About these data: all values are estimated by a machine-learned model of the named method and are neither calculated nor measured. Some random noise has been added.

When one Na atom in an interstitial position in the first coordination shell of the Br_As substitutional defect in zinc-blende BAs is treated with estimated HSE06, the neutral-pair binding energy is about 1.2 eV.
In estimated HSE06, the pair binding strength (energy by which the neutral pair lies below its separate neutral constituents) associated with a single Ru interstitial and a single As atom replacing Hf in adjacent positions in the HfSiO4 lattice is 3.5 eV.
For Au on the B sublattice adjacent to the S_N substitutional defect in bulk hexagonal BN (remark: all defects neutral), we find the estimated HSE06 pairwise binding energy to be 6.06 eV.
Based on estimated r2SCAN, the film-substrate work of separation (including relaxation, with the impurity remaining on the surface where it is more stable) for the Cu(001)/SnO2(110) (rutile structure) interface after the addition of 8.2e14 C atoms per square centimetre (remark: not checked against measurements) is estimated at 1.00 J/m².
Method: estimated HSE06; property: trapping energy (energy released when the neutral cluster binds one more neutral interstitial); structure: a vacant site bordered by four Zn in substitutional positions in germanium after capturing Li at an interstitial site; value: about 1.44 eV.
The full dissociation energy (cost of separating the cluster into a vacancy and individual dopants, all neutral) that estimated HSE06 assigns to a monovacancy with two S and two Se substituted in its first shell in silicon is about 10.7 eV.
The predicted relaxed separation energy per unit area for the Tl(0001)/delafossite-type PtCoO2(11-20) interface after the addition of 10.4 Ti atoms per square nanometre (remark: this method has passed no lab check, and failed one on pairs that react), using estimated r2SCAN+rVV10, is 1.6 J/m².
With estimated r2SCAN, the dopant segregation energy (best interface site relative to the semiconductor interior, negative if the interface is preferred) for an interstitial C atom at the buried interface of PdGa-covered Si(111) (remark: an idealized interface) is -2.05 eV.
